Surrogate-model predictions

{"compound": "zircon-type HfSiO₄", "system": "Co-Mg pair (Coᵢ–Mg_Hf)", "method": "ML-HSE06 hybrid DFT", "binding energy E_b (isolated defects minus complex) for neutral pair from neutral constituents [eV]": 9.2}
{"compound": "alpha-quartz SiO₂", "system": "Cu-Mg pair (Cuᵢ–Mg_Si)", "method": "estimated HSE06 hybrid DFT", "binding energy E_b (isolated defects minus complex) for (Mg_Si–Cuᵢ)⁺ from Mg_Si⁰ + Cuᵢ⁺ [eV]": 2.98}
{"compound": "indium gallium zinc oxide (InGaZnO₄)", "space_group": "P2/m", "system": "O-As pair (Oᵢ–As_O), an ordered alloy", "method": "surrogate HSE06 hybrid DFT", "binding energy E_b (isolated defects minus complex) for (As_O–Oᵢ)⁵⁺ from As_O⁵⁺ + Oᵢ⁰ [eV]": 1.42}
{"compound": "zincblende CdTe", "system": "Ni-Hf pair (Niᵢ–Hf_Cd)", "method": "surrogate HSE06 hybrid DFT", "binding energy E_b (isolated defects minus complex) for neutral pair from neutral constituents [eV]": 0.27}